Formula  Space group  Method  Bulk elastic modulus [GPa]
rhombohedral Ta2Zr3Pt  R-3m, no. 166  ML-DFT-r2SCAN  153
triclinic Pd7SnTa16O48  P-1, no. 2  ML-r2SCAN+U  199
triclinic MgTi3O4N2  P1, no. 1  ML-DFT-r2SCAN  197
tetragonal Na2MgB4N4H20  I4_1/a, no. 88  ML-DFT-r2SCAN  16.0
trigonal CsCu3S2  P-3m1, no. 164  ML-r2SCAN+rVV10  20.5
hexagonal Zr2CSb2  P6_3/mmc, no. 194  ML-DFT-r2SCAN  50.5
tetragonal BaZnGaAl2  I4mm, no. 107  ML-DFT-r2SCAN  55
tetragonal NaInSnS4  I-4, no. 82  ML-r2SCAN+rVV10  23.1
tetragonal RuCuZn  P4/nmm, no. 129  ML-DFT-r2SCAN  176
rhombohedral TlFe(NO3)(SO3)  R3, no. 146  ML-r2SCAN+U+rVV10  38.1
Y2Zr2BiSbPt18  P1  ML-DFT-r2SCAN  193
monoclinic Cu2NiMo2Pt3  C2/m, no. 12  ML-DFT-r2SCAN  247
tetragonal BaOsIrB2  I-4m2, no. 119  ML-DFT-r2SCAN  99
Cu2Te13Pd6Au6  P4/mmm  ML-r2SCAN+rVV10  82
tetragonal Ba2Co2RhAu4  P4/m, no. 83  ML-DFT-r2SCAN  78
tetragonal Y2Zr2O5Se2  I4/mmm, no. 139  ML-DFT-r2SCAN  117